compound; symmetry; theory; remark; top optical phonon [cm-1]
SrAgSbTe3; P21/m; ML-r2SCAN+rVV10; without LO-TO splitting; 149
Ca3CdO4; Pm-3m; ML-DFT-r2SCAN; without LO-TO splitting; 409
C4H10N4S2; P21/c; ML-DFT-r2SCAN; without LO-TO splitting; 3378
BaHf2S5; Pccn; ML-r2SCAN+rVV10; without LO-TO splitting; 398
Cs2P2Tb6Te7; C2/m; ML-r2SCAN+rVV10; without LO-TO splitting; 290
CsRbTe5; Pmma; ML-r2SCAN+rVV10; without LO-TO splitting; 175
Sc2SeS2; Fddd; ML-r2SCAN+rVV10; without LO-TO splitting; 351
CaCs2GeO4; I-4; ML-DFT-r2SCAN; without LO-TO splitting; 733
NbO5Sb; Cc; ML-DFT-r2SCAN; without LO-TO splitting; 928
Ba2MoO5; C2/m; ML-DFT-r2SCAN; without LO-TO splitting; 901
CdMg3Te4; P-4m2; ML-r2SCAN+rVV10; without LO-TO splitting; 282
Gd4Ga4O11; Pm; ML-DFT-r2SCAN; without LO-TO splitting; 686
CuS7SnY3; P63; ML-DFT-r2SCAN; without LO-TO splitting; 391
scandium sesquisulfide (Sc2S3); I41md; ML-r2SCAN+rVV10; without LO-TO splitting; 371
Bi2Cu2O2TeS; P4mm; ML-DFT-r2SCAN; without LO-TO splitting; 414
P9TaTiZn7Zr7; C2/m; ML-DFT-r2SCAN; without LO-TO splitting; 378
Ag3CrGa7; Cm; ML-PBEsol+U; without LO-TO splitting; 244
scandium borate (ScBO3); Pnma; ML-DFT-r2SCAN; without LO-TO splitting; 1324
Ga3TeMo4Se10; P1; ML-r2SCAN+rVV10; without LO-TO splitting; 328
Al2GeMgN4; I-4; ML-DFT-r2SCAN; without LO-TO splitting; 761
AcTe3Y; Pnma; ML-r2SCAN+rVV10; without LO-TO splitting; 179
AgCu3O2; R-3m; ML-DFT-r2SCAN; without LO-TO splitting; 656
NdBi2O4I; P4/mmm; ML-DFT-r2SCAN; without LO-TO splitting; 512
Al2SiTe; P-3m1; ML-DFT-r2SCAN; without LO-TO splitting; 474
Br5LiSr; Pnma; ML-DFT-r2SCAN; without LO-TO splitting; 286
Ac2CCl2GeN4; P21/m; ML-DFT-r2SCAN; without LO-TO splitting; 2263
Mg4SSe2Te; I-42m; ML-DFT-r2SCAN; without LO-TO splitting; 331
CdF23Mg8Na7O; P1; ML-r2SCAN+rVV10; without LO-TO splitting; 578
AlAsMo3S8; R3m; ML-DFT-r2SCAN; without LO-TO splitting; 487
CoO6SrTi2; Ima2; ML-r2SCAN+U; without LO-TO splitting; 803
CaO6RuScSr; P21; ML-DFT-r2SCAN; without LO-TO splitting; 790
CaHfMo2O11; Pnma; ML-DFT-r2SCAN; without LO-TO splitting; 1112